Estimated by a model fitted to DFT

Compound; Symmetry; System; Method; Remark; Result
Hf0.5Zr0.5O2 in hafnia's polar orthorhombic form, with Hf and Zr in alternate (001) planes; -; nearest-neighbor pair of strontium in place of one hafnium atom and silicon substituting for zirconium; estimated HSE06; -; equilibrium binding energy at the conduction band's bottom -0.31 eV
ferroelectric orthorhombic HfO2; -; Al replacing a Hf atom next to Nb in place of one Hf atom; ML-HSE06; shallow levels aren't counted; transition level below conduction band (0/-1) 1.96 eV
α-quartz GeO2; P3121; substitutional I on the O site with the Br-on-O substitution as its nearest neighbour; surrogate HSE06; shallow levels aren't counted; transition level below conduction band (+1/0) 0.7 eV
ZnTe; F-43m; nearest-neighbor pair of a H_i interstitial and As on the Te site; ML-estimated HSE06; -; E_B (neutral) 3.33 eV
rutile SnO2; P42/mnm; complex of Si substituting for Sn and a K atom at an interstitial site; ML-estimated HSE06; shallow levels aren't counted; ε(+2/+1) above the valence band maximum 0.22 eV
alpha-SnO; P4/nmm; Si_Sn substitution paired with a Fe_i interstitial; surrogate HSE06; -; binding energy (positive if they attract) (Fermi level at mid-gap) 0.53 eV
α-Al2O3; -; Na on the Al site next to a Na atom occupying an Al site; ML-estimated HSE06; shallow levels aren't counted; +1/0 thermodynamic level (from VBM) 0.59 eV
A-type La2O3; -; W_La-W_La pair; ML-estimated HSE06; -; defect-pair binding energy for W_La(-1) + W_La(-1) → W_La–W_La(-2) 1.57 eV